Estimates, from a fitted model

Columns: ML-estimated Debye temperature [kelvins]; ML-estimated highest optical phonon frequency [cm-1]
LaGe4Se9: 197, 303
VPIr₂ (#225): 302, 397
Co2Ni3Ag4Cu4O12: 301, 606
InPrSeSO: 239, 525
GeRuTa (#46): 277, 296
Co₀.₇Re₀.₃: 456, 280
SiIr₂B₂: 333, 755
MnSi₂Os: 463, 445
Pb₃Pd: 134, 128
Au₀.₀₅Pd₀.₉₅Te₂: 206, 182
SrFe4As3: 292, 281
V₀.₈₆₄₈Al₀.₀₅₅₂Sb₀.₉₂O₄ (#136): 570, 890
CuRbGeSe₃: 183, 301
Zn₂Cs₃SbO₆ (#12): 246, 712
Hf₃GeC₂: 445, 626
Dy₀.₀₆Y₀.₉₄Tc₂: 252, 282
PtBaAs: 203, 215
B₁.₃Mo₅W₁.₇: 434, 481
Mn₂.₁₅Ir₄.₉₅Co₀.₀₅B₂: 300, 496
Nb0.95Hf0.05: 262, 228
BaCa2Si2: 296, 303
Cu₂InGe (#225): 229, 192
I-43d Ca2.79Sm1.21As3: 290, 244
ZrGd₃Sb₅ (#193): 232, 193
GaZn₂Si: 333, 291
CoP₂Se₈ (#123): 173, 452
ZnTi₂F₁₀: 378, 729
TbP₅: 367, 495
RhNiBa₃O₆: 293, 632
MgAgP: 324, 302
MoTi₃: 267, 268
Nb0.3Mo0.7B2: 743, 863